# Surrogate-model predictions for possibly hypothetical materials (not simulated directly)

ML-r2SCAN run on cubic Al3LaO6 in Ia-3, no. 206 finished: G-modulus = 83 GPa
ML-r2SCAN+rVV10 run on orthorhombic BaInKMoP4 in P212121, no. 19 finished: mh = 1.02 m_e
ML-HSE06 run on monoclinic LiO12ScV4 in C2/c, no. 15 finished: predicted bandgap energy = 4.23 eV
ML-r2SCAN run on monoclinic GeO8ThZr2 in Cm, no. 8 finished: low-frequency dielectric constant = 24.8